Crystal; Space group; System; Theory; Ionization energy [eV]
monocalcium silicate; P21/c, #14; (110) surface plane; ML-r2SCAN; 6.01